* hexagonal NiSb(10-10) on an orthorhombic InGaN2(100) [wurtzite (11-20)] substrate: ML-r2SCAN+rVV10 with HSE06 band edges (remark: this method failed a lab check) n-type barrier height 0.04 eV
* tetragonal CoPt(001) on a spinel ZnRh2O4(100) substrate: ML-r2SCAN+rVV10 with HSE06 band edges (remark: this method failed a lab check) n-type barrier height 1.62 eV
* Fm-3m ThN(111) on R-3m NaLuS2(10-14): ML-r2SCAN+rVV10 with HSE06 band edges (remark: this method failed a lab check) n-type barrier height 0.35 eV
* hexagonal Sr(10-10) on a tetragonal AlInAs2(100) [zincblende (110)] substrate: ML-r2SCAN+rVV10 with HSE06 band edges (remark: this method failed a lab check) n-type barrier height 0.51 eV
* monoclinic NbAs2(20-1) on a monoclinic Ca3V2O8(100) substrate: ML-r2SCAN+rVV10 with HSE06 band edges (remark: this method failed a lab check) n-type barrier height 0.97 eV
* hexagonal Pd2Si(11-21) on a tetragonal Ba2ZrO4(001) substrate: ML-r2SCAN+rVV10 with HSE06 band edges (remark: this method failed a lab check) n-type barrier height 1.72 eV
* hcp Os(0001) on a cubic ScPtSb(110) substrate: ML-r2SCAN+rVV10 with HSE06 band edges (remark: this method failed a lab check) n-type barrier height 0.76 eV
* cubic SrHg(110) on a tetragonal BiOF(001) substrate: ML-r2SCAN+rVV10 with HSE06 band edges (remark: this method failed a lab check) n-type barrier height 0.24 eV